Machine-learning estimates, not calculations

Within ML-r2SCAN+rVV10, the rhombohedral perovskite LaCuO3(01-12)/tetragonal ThOS(001) interface (remark: this method failed a lab check: work of separation) is found to have a work of separation per unit area of 1.75 J/m².
Within ML-r2SCAN+rVV10, the rhombohedral YOF(0001)/trigonal Se(10-10) interface is found to have a work of separation per unit area of 0.25 J/m².
the L12 Ni3Si(100)/trigonal Ta2C(10-10) interface was studied in ML-r2SCAN+rVV10, where its work of separation per unit area equals 5.98 J/m².
the cubic Mo3Si(100)/pyrochlore La2Sn2O7(100) interface was studied in ML-r2SCAN+rVV10 (remark: this method failed a lab check: work of separation), where its work of separation per unit area equals 1.57 J/m².
Within ML-r2SCAN+rVV10, P63/mmc V2AlC(0001) on P3121 GeO2(10-11) (remark: this method failed a lab check: work of separation) is found to have a work of separation per unit area of 3.04 J/m².
the orthorhombic CaTi2O4(010)/rhombohedral NaScO2(10-14) interface was studied in ML-r2SCAN+rVV10 (remark: this method failed a lab check: work of separation), where its work of separation per unit area equals 1.4 J/m².
the interface between CuPd(110) and ε-TaN-type TaN(10−11) was studied in ML-r2SCAN+rVV10 (remark: this method has passed no lab check, and failed one on pairs that react), where its interface separation energy equals 3.17 J/m².
I4/mcm Mo2B(101) on Fm-3m CdF2(110) was studied in ML-r2SCAN+rVV10 (remark: this method failed a lab check: work of separation), where its work of separation per unit area equals 2.17 J/m².
Within ML-r2SCAN+rVV10, the Co2Si-type Ni2Ge(100)/MAX-phase Ti2GaN(0001) interface is found to have a work of separation per unit area of 4.33 J/m².
Within ML-r2SCAN+rVV10, the interface between Li(110) and Al2SiO5(001) (remark: this method failed a lab check: a work of adhesion's change between two substrates) is found to have an interface separation energy of 1.58 J/m².
the MgCu2-type HfMo2(110)/α-Ti3AlC2(0001) interface was studied in ML-r2SCAN+rVV10, where its work of separation per unit area equals 3.97 J/m².
the anti-ThCr2Si2-type Gd2BiO2(001)/tetragonal Ga2AsP(100) [zincblende (110)] interface was studied in ML-r2SCAN+rVV10 (remark: this method failed a lab check: work of separation), where its work of separation per unit area equals 1.88 J/m².
the orthorhombic IrSi(010)/hexagonal Mg(0001) interface was studied in ML-r2SCAN+rVV10, where its work of separation per unit area equals 2.93 J/m².
Within ML-r2SCAN+rVV10, the hexagonal Hf2S(10-10)/cubic ZnSe(110) interface (remark: this method failed a lab check: work of separation) is found to have a work of separation per unit area of 1.03 J/m².
Within ML-r2SCAN+rVV10, Co(0001) on Al2SiO5(101) (andalusite structure) (remark: this method failed a lab check: a work of adhesion's change between two substrates) is found to have an interface separation energy of 0.98 J/m².
Within ML-r2SCAN+rVV10, the hexagonal ZnO(10-10)/hexagonal LiO(10-10) interface is found to have a work of separation per unit area of 0.86 J/m².